Estimated by a model fitted to DFT

With ML-estimated r2SCAN+rVV10, we obtain for Pmn21 Ag3PS4(100) on I4/mmm Ca4Sb2O(001) a work of separation per unit area of 0.88 J/m2. Calculations on a Na (100)/CdSnP2 (100) junction with ML-estimated r2SCAN+rVV10 (remark: this method failed a lab check: work of separation) yield a work of separation per unit area of 1.27 J/m2. Calculations on P21/m V2O5(001) on R-3m RbDyO2(0001) with ML-estimated r2SCAN+rVV10 yield a work of separation per unit area of 0.84 J/m2. With ML-estimated r2SCAN+rVV10, we obtain for Fm-3m CoSi2(110) on Fm-3m HfC(100) a work of separation per unit area of 2.38 J/m2.